Estimates for ideal, clean interfaces

formula	functional	work of separation [J/m²]
MoP(101̄0) grown on ScAl₃(100)	ML-r2SCAN+rVV10	2.69
NbP(103) grown on CuS(0001)	ML-r2SCAN+rVV10	1.5